Estimates, from a fitted model

For each compound: ML-estimated low-frequency dielectric constant; ML-estimated Debye temperature θ_D [K]; ML-estimated Young modulus [GPa]; ML-estimated bulk modulus [GPa]
ZrMgSb<sub>2</sub>O<sub>8</sub> (P2/c, #13) = 14 560 230 178